Estimates for ideal, clean interfaces

{"formula": "Pm-3m NbIr3(100) on Pm-3m VIr3(111)", "xc": "ML-estimated r2SCAN+rVV10", "W_sep [J m-2]": 5.73}
{"formula": "TiO(201) [C2/m]/LaZn5(10-10) [P6/mmm] interface", "xc": "ML-estimated r2SCAN+rVV10", "W_sep [J m-2]": 2.18}